Estimated by a model fitted to DFT

polar orthorhombic HfO2 [Pca21], oxygen vacancy paired with interstitial manganese by ML-predicted HSE06 (remark: shallow levels aren't counted) => -1/-2 level relative to the VBM 5.33 eV
4H-SiC, vacancy of C next to interstitial K by ML-HSE06 (remark: shallow levels aren't counted) => energy of the +1/0 transition above the valence band top 1.89 eV
InP [F-43m], H_i in charge state -1, zinc-blende by ML-r2SCAN => rate-limiting migration barrier 1.1 eV
alpha-gallium(III) nitride, vanadium in an interstitial position neighboring substitutional O on the N site by ML-predicted DFT-HSE06 => binding energy (positive if they attract) (O_N(+1) + vanadium_i(0) → O_N–vanadium_i(+1)) 0.29 eV
alpha-quartz SiO2 [P3221], nearest-neighbour pair of N occupying one O site and the Zn-on-Si substitution by surrogate HSE06 => binding energy of the complex formed via N_O(0) + Zn_Si(0) → N_O–Zn_Si(0) 2.73 eV
Si [Fd-3m], Lu migration by the interstitial mechanism, diamond-cubic, charge +3 by estimated r2SCAN => kinetic barrier to long-range diffusion 1.45 eV
La2O3, +3 state of interstitial Ta, hexagonal by ML-estimated r2SCAN => kinetic barrier to long-range diffusion 1.81 eV
zinc-blende GaP [F-43m], nearest-neighbor pair of O substituting for P and Be on the Ga site by ML-predicted HSE06 => binding energy associated with Be_Ga(-1) + O_P(+1) → Be_Ga–O_P(0) 0.91 eV
wurtzite AlN [P63mc], substitutional Br on the N sublattice beside Be in place of one Al atom by ML-HSE06 => association energy for Be_Al(-1) + Br_N(0) → Be_Al–Br_N(-1) 1.12 eV
monoclinic ZrO2 [P21/c], first-neighbour pair formed by Be at an interstitial site and Ta substituting for Zr by surrogate HSE06 (remark: shallow levels aren't counted) => transition level above valence band (0/-1) 4.92 eV
β-Ga2O3 [C2/m], Fe at a Ga site paired with a Cu interstitial by ML-HSE06 (remark: shallow levels aren't counted) => transition level above valence band (+1/0) 3.15 eV
bixbyite In2O3, interstitially diffusing P with charge +3 by surrogate HSE06 => migration enthalpy 1.66 eV
HfZrO4 [Pc], Lu_Hf substitutional defect and Ta occupying one Hf site on neighbouring sites, an ordered alloy by ML-HSE06 => binding energy (positive if they attract) (Lu_Hf(0) + Ta_Hf(+1) → Lu_Hf–Ta_Hf(+1)) 0.07 eV
GeO2 [P42/mnm], Cd on Ge moving with a neighbouring V_Ge in the -6 charge state, rutile by ML-estimated r2SCAN => migration barrier 2.45 eV
SiGe, ordered as zinc blende (the real alloy is random), substitutional antimony on the silicon sublattice next to a F_i interstitial by estimated HSE06 => binding energy (positive if they attract) (Sb_Si(+1) + F_i(-1) → Sb_Si–F_i(0)) 0.41 eV
rhombohedral LaAlO3, complex of Sr substituting for Al and one Sn atom in place of a host La atom at nearest-neighbour separation by ML-predicted HSE06 (remark: shallow levels aren't counted) => ε(+1/0) measured down from the conduction band edge 4.56 eV
α-Al2O3, 1NN complex of a single Na atom replacing Al with one Fe atom in place of a host Al atom by ML-HSE06 => binding energy (positive if they attract) (Fe_Al(0) + Na_Al(-2) → Fe_Al–Na_Al(-2)) 0.33 eV
SnO, +1 state of K on interstitial sites, tetragonal by ML-predicted r2SCAN => rate-limiting migration barrier 0.57 eV
wurtzite ZnO [P63mc], Ga on Zn's site next to Mg on Zn's site by estimated HSE06 => binding energy of the pair in charge state +1 -0.02 eV
2H-MoS2, substitutional Se on the S site adjacent to As on the Mo sublattice by ML-HSE06 => binding energy, neutral complex from neutral partners 0.02 eV
zinc-blende GaAs, As_Ga-V_Ga complex by estimated HSE06 => charge-neutral pair binding energy 1.97 eV
bulk 2H-WSe2, 0 state of interstitial Pt atoms by surrogate r2SCAN => migration barrier 1.2 eV
diamond-cubic Ge, complex of gallium on the germanium site and a Mn_i interstitial by ML-estimated HSE06 => energy released by the reaction Ga_Ge(-1) + Mn_i(+1) → Ga_Ge–Mn_i(0) 0.54 eV
TiO2, -6 state of the Be_Ti–V_Ti complex, anatase by estimated r2SCAN => migration barrier 1.93 eV